ML-r2SCAN+rVV10 gives HfZrO4(001) (P21) [ferroelectric hafnia (100)] on top of LaCrO3(001) (Pnma) (remark: this method failed a lab check) an interfacial work of separation of 2.99 J/m^2.
ML-r2SCAN+rVV10 gives Pm-3m AuZn(111) on C2/m Ta2Te3(20-1), fit 2 (remark: this method failed a lab check) an interfacial work of separation of 0.75 J/m^2.
ML-r2SCAN+rVV10 predicts that SrF2(110) (Fm-3m) on top of Al2O3(0001) (R-3c) (remark: this method failed a lab check) has an interfacial work of separation of 1.58 J/m^2.
ML-r2SCAN+rVV10 gives W(110) (Pm-3n) on top of Sb2Te3(0001) (R-3m) (remark: this method failed a lab check) an interfacial work of separation of 2.64 J/m^2.